Estimates for ideal, clean interfaces

Calculations on MnTe(10-10)/TaON(11-1) with ML-predicted r2SCAN+rVV10 yield a work of interfacial separation of 0.48 J/m2.
With ML-predicted r2SCAN+rVV10, we obtain for Fm-3m Na2O(110) on R-3m NaInSe2(10-14) a work of interfacial separation of 0.82 J/m2.
Calculations on ZrB12(100)/Ta2Te3(20-1) with ML-predicted r2SCAN+rVV10 yield a work of interfacial separation of 0.61 J/m2.
Calculations on P63/mcm Zr5Ge3(10-10) on Pm-3m CuAu3(110) with ML-predicted r2SCAN+rVV10 yield a work of interfacial separation of 3.68 J/m2.